{"formula": "CrAl", "sg": "No. 221", "xc": "ML-r2SCAN", "square root of the mean-square Fermi velocity [×10⁵ m/s]": 4.45}